Rough figures, taken from calculations and perturbed at random

| Compound | Symmetry | Case | Theory | Remark | Result |
|---|---|---|---|---|---|
| 2H-MoS₂ | #194 | sulfur vacancy paired with a fluorine dopant on a sulfur site | approximate HSE | F_S–v_S(+1) has its parts in two layers | binding energy Eb (> 0 is attractive) for Fermi level at the valence band maximum 0.22 eV |
| diamond (C) | - | substitutional magnesium paired with substitutional beryllium | approximate HSE | - | binding energy Eb (> 0 is attractive) for Be_C (q = -1) + Mg_C (q = -1) → (Be_C–Mg_C) (q = -2) 4.07 eV |
| 4H-SiC | - | phosphorus dopant on a silicon site paired with a boron dopant on a silicon site | approximate HSE | - | binding energy Eb (> 0 is attractive) for Fermi level at the conduction band minimum 0.32 eV |
| α-Al2O3 | R-3c | C on Al's site next to Ge on Al's site | approximate HSE | - | binding energy Eb (> 0 is attractive) for C_Al (q = -1) + Ge_Al (q = +1) → (C_Al–Ge_Al) (q = 0) 1.34 eV |
| monoclinic ZrO2 | P21/c | vacancy of O next to a vacancy of O | approximate HSE | - | binding energy Eb (> 0 is attractive) for Fermi level at the conduction band minimum -0.12 eV |
| HfZrO₄ | #7 | titanium dopant on a hafnium site paired with a fluorine dopant on an oxygen site, an ordered alloy | approximate HSE | - | binding energy Eb (> 0 is attractive) for neutral defects 2.24 eV |
| cubic In₂O₃ | - | tin dopant on an indium site paired with a nitrogen dopant on an oxygen site | approximate HSE | the host may rearrange around N_O–Sn_In(+3) | binding energy Eb (> 0 is attractive) for N_O (q = +2) + Sn_In (q = +1) → (N_O–Sn_In) (q = +3) -0.26 eV |
| m-HfO₂ | - | yttrium dopant on a hafnium site paired with an aluminum dopant on a hafnium site | approximate HSE | the host may rearrange around Al_Hf–Y_Hf(0); the host may rearrange around Al_Hf(+1) | binding energy Eb (> 0 is attractive) for Al_Hf (q = +1) + Y_Hf (q = -1) → (Al_Hf–Y_Hf) (q = 0) 1.62 eV |
| HfSiO4 | I41/amd | La on Hf's site next to N on O's site | approximate HSE | - | binding energy Eb (> 0 is attractive) for La_Hf (q = -1) + N_O (q = +1) → (La_Hf–N_O) (q = 0) 0.6 eV |
| monoclinic Ga₂O₃ | - | interstitial lithium paired with an indium dopant on a gallium site | approximate HSE | - | binding energy Eb (> 0 is attractive) for neutral defects 0.35 eV |
| diamond cubic Si | #227 | substitutional indium paired with substitutional boron | approximate HSE | - | binding energy Eb (> 0 is attractive) for B_Si (q = -1) + In_Si (q = 0) → (B_Si–In_Si) (q = -1) 0.54 eV |
| hexagonal GaN | - | beryllium dopant on a gallium site paired with a boron dopant on a gallium site | approximate HSE | - | binding energy Eb (> 0 is attractive) for neutral defects 0.6 eV |